Al2Ga3Ni6Sn (space group P6/mmm); ML-r²SCAN+rVV10; predicted band gap: 0.00 eV
NaPdPt2(170) surface (space group Cmcm); ML-r²SCAN+rVV10; work function Φ: 4.00 eV
AgAt2I6Li3Zn2 (space group I-4m2); ML-DD-r²SCANH; predicted band gap: 3.97 eV
glassy SiCN:H (25 at.% Si, 13 at.% C, 32 at.% N and 30 at.% H, ρ = 2.526 g/cm³); ML-r²SCAN+rVV10 (remark: a learned potential made the glass); E-modulus: 179 GPa
Ag3LiTe2(101) surface (space group P21/c); ML-r2SCAN; ionization potential: 4.73 eV
glassy antimony-tellurium-selenium (34 at.% Sb, 21 at.% Te and 45 at.% Se); ML-r²SCAN+rVV10 (remark: a learned potential made the glass); E-modulus: 19.7 GPa
2H delafossite AgAlO2, Cl at the O position; ML-DD-RSH-CAM (remark: further charges may be stable); transition level ε(0/-) measured from the VBM: 3.98 eV
amorphous Ta0.7Si0.3O2.35 on Si3Ge; ML-r²SCAN with hybrid band edges (remark: a learned potential made the glass; this method failed a lab check); conduction band offset (insulator minus the semiconductor): 0.97 eV
CaGeO5Sn (space group C2/c); ML-r²SCANh; predicted band gap: 4.42 eV
Ni2O7Tl2 (space group Fd-3m); ML-r²SCAN+U+rVV10; predicted band gap: 0.67 eV
amorphous Si47Sr41Ta12 oxynitride with 20% N; an ML model of a learned potential; mass density ρ_m: 4.18 g cm⁻³
In on InGaP2(110); ML-r2SCAN; γ_int: 0.35 J/m2
ZnTe2AsAuS (space group P21/c), (10-1) surface; ML-RPBE; N adsorption energy (RPBE): 1.80 eV
PtRhSb2(121) surface (space group Pmmm); ML-r2SCAN; work function Φ: 4.72 eV
NpPTe5 (space group P212121); ML-r²SCAN+U (remark: without LO-TO splitting); top zone-centre optical mode: 326 cm-1
AlTaO4 (space group I41/a), (101) surface; ML-r2SCAN; r²SCAN adsorption energy of O: 2.70 eV
KTaO3/Ba0.5Pb0.5Hf0.5Ti0.5O3 on GdScO3(001); an ML model of a dielectric-dependent hybrid+SOC (remark: this method failed a lab check); hole barrier from the first layer into the second layer: -0.83 eV
monolayer PtSe2 on Td-WTe2; ML-r²SCAN+rVV10; work per unit area to rigidly separate the interface: 0.27 J/m2
MnNi2O6Ta (space group P-1); ML-r²SCAN+U; valence-band hole effective mass: 4.9 mₑ
Hg3MgTe6Zn2 (space group C2/c), interstitial Te diffusion, path: the easiest; ML-HSE06 on a learned potential's paths; migration barrier: 0.26 eV
C4CuK3N4(110) surface (space group P2/c); ML-r2SCAN; ionization potential: 5.63 eV
N impurity in HCP Co at T = 900 K; ML-r2SCAN; grain-boundary segregation free energy ΔG_seg: -0.48 eV
In2GeTe (space group I-42d), B on Ge's site, in the growth that favours it most; ML-r²SCAN+rVV10 with HSE06 band edges (remark: further charges may be stable); energy of defect formation with the Fermi level at the gap centre: 1.65 eV
As2GeO13Si3Ti (space group P2221); ML-r2SCAN; bulk elastic modulus: 25.3 GPa